Estimated by a model fitted to DFT

{"compound": "AuSn(10-10) [P63/mmc]/Co2FeAl(100) [Fm-3m] interface", "method": "surrogate r2SCAN+rVV10", "work per unit area to separate the interface into two free surfaces [J/m^2]": 2.88}